# Output of a DFT surrogate (not first-principles results)

When monoclinic Ba9Si2GeSe6S17 (C2/m, monoclinic) is calculated with ML-r2SCAN+rVV10, the shear modulus is 16.5 GPa. When tetragonal La8Mn3Al8V9Ru (P-4m2, tetragonal) is calculated with ML-r²SCAN, the shear modulus is 33.0 GPa. We ran ML-r2SCAN+rVV10 on triclinic BaTh6ZnCoCl19 (P-1, triclinic) and found that its shear modulus is 12.8 GPa. We ran ML-r²SCAN on monoclinic MgNb2Se4 (C2/m, monoclinic) and found that its shear modulus is 41.4 GPa.